# Approximate values from a learned model for known or invented materials (not first-principles results)

Formula	Space group	Theory	Vibrational contribution to the free energy at 298 K [meV per atom]
Cs6 I4 Se1	R-3c, rhombohedral	ML-r2SCAN+rVV10	-100
FeAlIn2O6	R3	ML-r2SCAN+U	47
Y5Hf3N8	R-3m	ML-DFT-r2SCAN	30
Bi2 S1 Te2	C2/c, monoclinic	ML-r2SCAN+rVV10	-70
Br2 O7 Pr2 Sb2	C2/m, monoclinic	ML-DFT-r2SCAN	21
La1 Si3 Y1	Cmcm, orthorhombic	ML-DFT-r2SCAN	-6
BaCa2Si2O7	P-1	ML-DFT-r2SCAN	49
Be1 Ni1 O2	P4_2/mmc, tetragonal	ML-DFT-r2SCAN	77